Estimated by a model fitted to DFT

Crystal	Symmetry	System	Method	Result
hafnon, HfSiO4	-	Ag on the Hf sublattice paired with Ge at a site normally held by Hf at nearest-neighbour distance	ML-predicted HSE06	binding energy (positive if they attract) (Ag_Hf(-3) + Ge_Hf(-2) → Ag_Hf–Ge_Hf(-5)) -1.41 eV
monoclinic HfO2	-	vacant O site directly beside the Mo-on-Hf substitution	ML-HSE06	neutral complex dissociation energy 0.9 eV
BN	F-43m	Cl_i-H_i complex	estimated HSE06	neutral binding energy 2.65 eV
monoclinic Ga2O3	-	nearest-neighbor pair of a Li_i interstitial and Si on the O site	surrogate HSE06	binding energy of the complex formed via Si_O(0) + Li_i(+1) → Si_O–Li_i(+1) 0.29 eV
alpha-quartz SiO2	-	As replacing a Si atom next to a Li_i interstitial	estimated HSE06	charge-conserving binding energy for As_Si(+1) + Li_i(+1) → As_Si–Li_i(+2) -1.31 eV
Si2N2O	Cmc21	one Sc atom in place of a host Si atom in the first coordination shell of substitutional Cl on the N site	ML-predicted HSE06	pair binding energy at total charge -1 0.69 eV
rutile SnO2	-	Si-on-Sn substitution immediately neighbouring the Ta_Sn substitutional defect	ML-HSE06	binding energy with pair and constituents neutral 0.21 eV
wurtzite ZnO	P63mc	arsenic replacing a zinc atom paired with zinc in place of one oxygen atom	ML-estimated HSE06	fixed-charge binding energy (q = 0) 2.04 eV
hexagonal GaN	-	Sn_Ga substitutional defect immediately neighbouring an extra Mn atom between lattice sites	ML-HSE06	energy released by the reaction Sn_Ga(+1) + Mn_i(+1) → Sn_Ga–Mn_i(+2) -0.5 eV
MgO	Fm-3m	complex of a vacant Mg site and a Mn interstitial	ML-estimated HSE06	binding energy for v_Mg(-2) + Mn_i(+1) → v_Mg–Mn_i(-1) 2.37 eV
bixbyite In2O3	Ia-3	Be on the In sublattice as a nearest neighbour of Ba on the In sublattice	ML-predicted HSE06	defect-pair binding energy for Ba_In(-1) + Be_In(-1) → Ba_In–Be_In(-2) 0.21 eV
In0.5Ga0.5As, with In and Ga in alternate (001) planes (the real alloy is mostly random)	-	K_In-Ni_In complex	surrogate HSE06	binding energy evaluated at the valence band's top 0.52 eV
rutile GeO2	-	S_O-K_i complex	ML-HSE06	complex binding energy for total charge +3 -0.35 eV
InGaZnO4	P2/m	Al on Zn's site next to Li on In's site, an ordered alloy	ML-HSE06	binding energy (positive if they attract) (between neutral defects) 2.71 eV
anatase TiO2	I41/amd	Nb on the Ti sublattice directly beside an extra Co atom between lattice sites	surrogate HSE06	binding energy (positive if they attract) (Nb_Ti(+1) + Co_i(+1) → Nb_Ti–Co_i(+2)) -0.15 eV
wurtzite BeO	-	Fe on the Be sublattice with substitutional N on the O site as its nearest neighbour	estimated HSE06	defect-pair binding energy for Fe_Be(+1) + N_O(0) → Fe_Be–N_O(+1) 1.38 eV